Estimates, from a fitted model

Columns: ML-estimated bandgap [electron-volts]; ML-estimated linear thermal expansion coefficient [10⁻⁶/K]
GaNaS2: 3.6, 16
YbS0.9O0.1: 1.0, 16
Na0.1K0.9AsSe2: 1.9, 31
SnSe1.25Te0.75: 0.68, 13
Sr2Sb0.5As1.5S5: 1.9, 17
Si3Ru1.96Fe0.04: 0.71, 8
GaSb0.04N0.96: 2.4, 3.9
NaSb3In4O12: 3.4, 13